None of the values below was calculated or measured; each is a machine-learned estimate of what the named method would yield. Some random noise has been added.

For the separation energy per unit area (after relaxation, impurity kept on the side that minimizes the energy) for Sb(0001)/SrF2(111) (fluorite structure) with 13.1 H atoms per square nanometre between film and substrate (remark: this method failed a lab check: a work of adhesion's change between two substrates), the ML-estimated r2SCAN+rVV10 value is 0.4 J/m2.
In the case of a vacant site bordered by three Mg and one Be in substitutional positions in silicon, the total binding energy (energy released on assembling the neutral cluster from isolated neutral defects) from ML-estimated HSE06 is about 5.93 eV.
With the ML-estimated HSE06 functional, the neutral-state binding energy for Ag substituting for Mo next to the Mg-on-Mo substitution in monolayer MoS2 works out to 1.1 eV.
ML-estimated HSE06 puts the pair stabilization energy (energy saved by combining two neutral defects into a neutral complex) for an interstitial Ag atom next to N substituting for As in AlAs at about 0.7 eV.
The table lists the ML-estimated HSE06 binding energy (drop in energy from two distant neutral defects to one neutral pair) for an interstitial Mn atom and Ba on the Ce sublattice on neighbouring sites in fluorite CeO2 as about 3.4 eV.
Our ML-estimated HSE06 estimate of the trap binding energy (last interstitial only, all species neutral, positive if trapped) for S at an interstitial site bound to a dopant-vacancy complex of composition Se4V in germanium is 1.3 eV.
Checked the ML-estimated HSE06 neutral binding energy (referenced to the two isolated neutral defects, positive if pairing is favoured) for a single B interstitial directly beside a single Ta interstitial in zinc-blende BAs and got 1.75 eV.
Method: ML-estimated r2SCAN; property: separation energy per unit area (after relaxation, impurity kept on the side that minimizes the energy); structure: Sn(100)/scheelite-type HfGeO4(001) with S impurities at 4.3e14 cm⁻² between film and substrate (remark: not checked against measurements); value: 0.04 J/m2.
The defect-pair binding energy (all species neutral, positive for attraction) obtained with ML-estimated HSE06 for the defect formed when the V_O defect captures the Ni_i defect in LaAlO3 (R-3c) is about 3.04 eV.
The predicted work of separation after relaxation for the Rh(111)/rutile-type MgF2(101) interface after the addition of an amount of Al equivalent to 1/4 ML (remark: this method failed a lab check: a work of adhesion's change between two substrates), using ML-estimated r2SCAN+rVV10, is 1.0 J/m2.
Within ML-estimated HSE06, the pair binding energy for a defect pair in germanium with Cd at a site normally held by Ge next to the Pt_i defect (remark: all defects neutral) comes to 1.40 eV.
The segregation energy (negative when the best interface site is more stable than a site inside the semiconductor) for a substitutional In atom sitting between the Ca5Si3 film and the Ge(001) surface (remark: an idealized interface), according to ML-estimated r2SCAN, is about -1.2 eV.
Q: What is the ML-estimated r2SCAN segregation energy (negative when the best interface site is more stable than a site inside the semiconductor) for the Ir2Si/SiGe(001) heterointerface hosting interstitial N (remark: an idealized interface)? A: -1.83 eV.
